Output of a DFT surrogate for materials that may not exist (not calculations)

With ML-r2SCAN+rVV10, we obtain for Ca3Si2Bi4 (C2/m) a plasma frequency of 2.74 eV.